Machine-learning estimates, not calculations

{"formula": "Fm-3m VH2 (111)/P42/mnm TaO2 (100) stack", "xc": "surrogate r2SCAN+rVV10", "ideal work of separation [J/m2]": 1.64}
{"formula": "Pmmn Ag3Sn (100)/R3m Ga3PO7 (11-20) stack", "xc": "surrogate r2SCAN+rVV10", "remark": "this method failed a lab check: work of separation", "ideal work of separation [J/m2]": 1.59}
{"formula": "Pm-3m Sc3InN (111)/P63/mmc Mo2GaC (0001) stack", "xc": "surrogate r2SCAN+rVV10", "ideal work of separation [J/m2]": 4.69}
{"formula": "Pm-3m NbIr3(110) on I4/mcm W5Si3(110)", "xc": "surrogate r2SCAN+rVV10", "ideal work of separation [J/m2]": 5.34}
{"formula": "Pm-3m SrHg(110) on Fm-3m NiSi2(111)", "xc": "surrogate r2SCAN+rVV10", "ideal work of separation [J/m2]": 1.89}
{"formula": "Fm-3m Au (100)/P6422 TaSi2 (10-10) stack", "xc": "surrogate r2SCAN+rVV10", "ideal work of separation [J/m2]": 2.9}
{"formula": "I4/mmm NbGa3(101) on P-31m Ta2N(11-2-1)", "xc": "surrogate r2SCAN+rVV10", "ideal work of separation [J/m2]": 3.56}
{"formula": "Pm-3m NdB6 (111)/Pm-3m ScAl3 (111) stack", "xc": "surrogate r2SCAN+rVV10", "ideal work of separation [J/m2]": 2.83}
{"formula": "R-3m PdCoO2 (01-12)/Fm-3m HfC (100) stack", "xc": "surrogate r2SCAN+rVV10", "ideal work of separation [J/m2]": 1.54}
{"formula": "Pnma Sr2Si (100)/I-42d SiO2 (001) stack", "xc": "surrogate r2SCAN+rVV10", "ideal work of separation [J/m2]": 3.12}
{"formula": "R-3m B (01-12)/Fd-3m C (100) stack", "xc": "surrogate r2SCAN+rVV10", "ideal work of separation [J/m2]": 5.38}
{"formula": "I41/a CaZnF4(001) on Pm-3m KMgH3(110)", "xc": "surrogate r2SCAN+rVV10", "ideal work of separation [J/m2]": 1.07}
{"formula": "P4/mmm MnIr (112)/P6/mmm VB2 (10-11) stack", "xc": "surrogate r2SCAN+rVV10", "ideal work of separation [J/m2]": 3.81}
{"formula": "P-3m1 PdTe2(0001) on P4mm BaTiO3(100)", "xc": "surrogate r2SCAN+rVV10", "remark": "this method failed a lab check: work of separation", "ideal work of separation [J/m2]": 0.52}
{"formula": "P4/nmm AgLaOS (102)/Fm-3m LiI (110) stack", "xc": "surrogate r2SCAN+rVV10", "ideal work of separation [J/m2]": 0.68}
{"formula": "C2/c SrGa4O7 (001)/Pm-3m Ca3SnO (110) stack", "xc": "surrogate r2SCAN+rVV10", "ideal work of separation [J/m2]": 2.01}
{"formula": "Fm-3m PrH2 (110)/I-42d AgGaTe2 (101) stack", "xc": "surrogate r2SCAN+rVV10", "remark": "this method failed a lab check: work of separation", "ideal work of separation [J/m2]": 1.3}
{"formula": "Fm-3m Ag (100)/Pnnm PtGe2 (010) stack", "xc": "surrogate r2SCAN+rVV10", "ideal work of separation [J/m2]": 1.94}
{"formula": "P-6m2 WC(11-20) on R-3m B(01-12)", "xc": "surrogate r2SCAN+rVV10", "remark": "this method failed a lab check: work of separation", "ideal work of separation [J/m2]": 4.45}
{"formula": "C2/m Nb6C5 (11-1)/Pnma CuSbS2 (001) stack", "xc": "surrogate r2SCAN+rVV10", "remark": "this method failed a lab check: work of separation", "ideal work of separation [J/m2]": 2.66}
{"formula": "P-3m1 Sb2Te (0001)/Fm-3m Rh (110) stack", "xc": "surrogate r2SCAN+rVV10", "ideal work of separation [J/m2]": 2.87}
{"formula": "Fm-3m Rh2P (111)/I4/mmm In (110) stack", "xc": "surrogate r2SCAN+rVV10", "ideal work of separation [J/m2]": 2.15}
{"formula": "Pm-3m LaMg(110) on P6/mmm LaCu2(10-11)", "xc": "surrogate r2SCAN+rVV10", "ideal work of separation [J/m2]": 1.83}
{"formula": "Fd-3m ZrW2 (110)/F-43m InSb (110) stack", "xc": "surrogate r2SCAN+rVV10", "remark": "this method failed a lab check: work of separation", "ideal work of separation [J/m2]": 2.76}